amorphous Si0.48Sr0.42Y0.08Ti0.02O1.238N0.201 was studied in ML-r2SCAN (remark: a learned potential made the glass), where its formation energy per atom equals -2.94 eV atom⁻¹.

A neutral C vacancy in YTi4C6 (Cmcm) (C-rich) was studied in ML-r2SCAN, where its ΔE_f equals 0.37 eV.

Within ML-r²SCAN+D3, amorphous As19Ge20Ga17S44 (remark: a learned potential made the glass) is found to have an estimated gap without tail states of 1.73 eV.

Within ML-r2SCAN, Pt2Ca2Sr (No. 36) is found to have an E_f of -0.84 eV atom⁻¹.